Machine-learning estimates for possibly hypothetical materials (not simulated directly):

Q: What does ML-r²SCAN+rVV10 give for ZrO2–MgO–SiO2 glass (77 mol% ZrO2, 15 mol% MgO, 8 mol% SiO2) (remark: a learned potential made the glass)?
A: The volumetric mass density is 5.01 g cm⁻³.

Q: What does ML-r²SCAN+rVV10 give for a Pm-3n Nb3Pt(100)/P-3m1 BaMg2As2(0001) junction (remark: this method failed a lab check)?
A: The ideal work of separation is 2.23 J m-2.

Task: estimate the ML-DFT-r2SCAN result for amorphous SiO2/HfO2 with an oxide layer of Ac (remark: a learned potential made the glass; this method failed a lab check; the HfO2 is largely crystalline).
Answer: V_th shift -0.599 V

Task: estimate the ML-RPBE result for Ti4SiB7(110) surface [Pmmm].
Answer: E_ads(H) from RPBE -0.56 eV